Estimated by a model fitted to DFT

Crystal, Method, Remark, Work of separation [J/m²]
P63/mmc AuSn(10-10) on P42/mnm TiO2(100), estimated r2SCAN+rVV10, this method failed a lab check: work of separation, 0.49
Li(110) on S-terminated Ti2SC(0001), estimated r2SCAN+rVV10, "this method has passed no lab check, and failed one on pairs that react", 2.94
film of Nb5Se4(110) on Ta5Si3(211), estimated r2SCAN+rVV10, -, 2.06
film of ZrTe2(0001) on HfMo2(111), estimated r2SCAN+rVV10, -, 1.98
film of Ti5Te4(110) on TaRu(101), estimated r2SCAN+rVV10, -, 2
film of LaMg3(110) on TaN(11-20) (P-6m2), estimated r2SCAN+rVV10, -, 3.09
film of Co2AlSi2(0001) on AlAs(110), estimated r2SCAN+rVV10, this method failed a lab check: work of separation, 1.32
film of SrS2(100) on YCuS2(100), estimated r2SCAN+rVV10, -, 1.23
film of LaNi2(111) on SrPd5(11-21), estimated r2SCAN+rVV10, -, 3
film of ZrN(100) on MnS(100), estimated r2SCAN+rVV10, this method failed a lab check: work of separation, 1.38
film of trigonal SiO2(01-11) on rhombohedral GeTe(11-20), estimated r2SCAN+rVV10, -, 0.39
film of LiPd(0001) on AlF3(10-14), estimated r2SCAN+rVV10, this method failed a lab check: work of separation, 1.36
P63mc MgTe(10-10) on P21/m ZrSe3(001), estimated r2SCAN+rVV10, -, 0.23
film of Zr(10-11) on FeB(110), estimated r2SCAN+rVV10, -, 4.25
film of In(101) on CaO(100), estimated r2SCAN+rVV10, this method failed a lab check: work of separation, 0.6
film of LiBr(100) on Rh2O3(100), estimated r2SCAN+rVV10, -, 1.59
Fm-3m ThP(100) on P63/mmc Sc2O2S(0001), estimated r2SCAN+rVV10, this method failed a lab check: work of separation, 0.85
film of AgCuS(001) on GaP(111)B, estimated r2SCAN+rVV10, -, 2.18
film of DyH2(111) on Ba2PbO4(001), estimated r2SCAN+rVV10, this method failed a lab check: work of separation, 1.83
Pm-3m Ni3Si(110) on R-3m PtCoO2(11-20), estimated r2SCAN+rVV10, -, 3.1
film of Ru(10-10) on PtP2(110), estimated r2SCAN+rVV10, this method failed a lab check: work of separation, 3.73
film of Nb(110) on Nb3Te(110), estimated r2SCAN+rVV10, -, 4.42
film of Ca(111) on ScRh3(110), estimated r2SCAN+rVV10, -, 3
film of TaGe2(0001) on MgMoN2(0001), estimated r2SCAN+rVV10, this method failed a lab check: work of separation, 2.04
Fm-3m ErSb(100) on R-3m HgIn(10-14), estimated r2SCAN+rVV10, -, 1.03
film of Ti2O3(0001) on PbCl2(001), estimated r2SCAN+rVV10, this method failed a lab check: work of separation, 1.01
film of Cr(111) on NbPd3(101), estimated r2SCAN+rVV10, -, 4.8
film of Hf2Te(001) on TaNi2(110), estimated r2SCAN+rVV10, -, 2.1
film of AgScO2(01-12) on SrZnO2(101), estimated r2SCAN+rVV10, -, 1.32
film of Nb6C5(021) on Cu(100), estimated r2SCAN+rVV10, -, 2.85
Pd(111) on BaO-terminated BaZrO3(001), estimated r2SCAN+rVV10, this method failed a lab check: a work of adhesion's change between two substrates, 1.03
film of Pa(101) on YSb(100), estimated r2SCAN+rVV10, -, 2.01